Machine-learning estimates, not calculations

## rhombohedral LaAlO3, Cu_La-Ga_La pair
ML-HSE06 results
remark: shallow levels aren't counted
E(-1/-2) − E_VBM: 1.75 eV

## ferroelectric orthorhombic HfO2, substitutional Li on the Hf site and the N_O substitutional defect on neighbouring sites
surrogate HSE06 results
remark: shallow levels aren't counted
thermodynamic -2/-3 level above the valence band: 2.87 eV